Surrogate-model predictions

formula & symmetry & system & functional & remark & result \\
\hline
zinc-blende ZnTe & - & Cr_i carrying total charge +2 & ML-HSE06 & - & hopping barrier for long-range diffusion 0.7 eV \\
WSe2 & P63/mmc & Pd migration by the interstitial mechanism, bulk 2H, charge +1 & estimated r2SCAN & - & hopping barrier for long-range diffusion 0.61 eV \\
wurtzite GaN & - & Sr occupying one Ga site in the first coordination shell of the Mg-on-Ga substitution & ML-HSE06 & - & energy released by the reaction Mg_Ga(-1) + Sr_Ga(+1) → Mg_Ga–Sr_Ga(0) 0.73 eV \\
3C-SiC & - & Ge on the C sublattice as a nearest neighbour of one B atom in place of a host Si atom & ML-HSE06 & - & binding energy (positive if they attract) (Fermi level at mid-gap) 1.1 eV \\
HfO2 & - & substitutional C on the O sublattice diffusing with a O vacancy, q = +2, monoclinic & estimated r2SCAN & - & migration barrier 2.38 eV \\
α-quartz SiO2 & - & C on the O site paired with a O vacancy in the +2 charge state & surrogate r2SCAN & - & kinetic barrier to long-range diffusion 3.72 eV \\
monoclinic ZrO2 & - & complex of Ge replacing a Zr atom and In in place of one Zr atom & ML-predicted HSE06 & - & pair binding energy for a Fermi level at the conduction band's bottom -0.18 eV \\
α-Ge & - & complex of a N_Ge substitution and a Te atom occupying a Ge site & ML-HSE06 & - & binding energy (positive if they attract) (between neutral defects) 2.14 eV \\
zircon, ZrSiO4 & - & As_O–V_O pair, q = -1 & estimated r2SCAN & - & migration barrier 3.88 eV \\
HfZrO4 & Pc & nearest-neighbour pair of substitutional Cd on the Zr site and a single Mn interstitial, an ordered alloy & surrogate HSE06 & - & pair binding energy at total charge +2 2.42 eV \\
TiO2 & - & As_O–V_O pair, q = +1, rutile & estimated HSE06 & - & kinetic barrier to long-range diffusion 1.86 eV \\
wurtzite AlN & - & complex of Fe at an Al site and Mn in place of one Al atom & ML-predicted HSE06 & shallow levels aren't counted & thermodynamic -1/-2 level above the valence band 4.06 eV \\